Surrogate-model predictions for possibly hypothetical materials.

When melt-quenched amorphous zinc boron oxynitride (B/(Zn+B) = 0.33, N/(N+O) = 0.29) is calculated with ML-r2SCAN+rVV10 (remark: a learned potential made the glass), the ΔEf is -1.50 eV per atom.
When melt-quenched amorphous silicon boron oxynitride (B/(Si+B) = 0.39, N/(N+O) = 0.55) is calculated with ML-r2SCAN+rVV10 (remark: a learned potential made the glass), the ΔEf is -1.72 eV per atom.
When amorphous In46Si34Ga20 oxide is calculated with ML-r2SCAN+rVV10 (remark: a learned potential made the glass), the ΔEf is -2.25 eV per atom.
When melt-quenched amorphous hafnium silicon lanthanum oxynitride (Si/(Hf+Si+La) = 0.39, La/(Hf+Si+La) = 0.03, N/(N+O) = 0.12) is calculated with ML-r2SCAN+rVV10 (remark: a learned potential made the glass), the ΔEf is -3.16 eV per atom.